Q: What does ML-r²SCAN give for the (010) surface of Rb2Al2As2O7 (Imm2) (from the bulk band edges)?
A: The ionization potential (IP) is 5.32 eV.